crystal & theory & remark & Schottky barrier height for electrons [eV] \\
\hline
Pt$_{3}$In contact on InAlAs$_{2}$(110) & ML-r2SCAN with HSE06 band edges & this method failed a lab check & 0.62 \\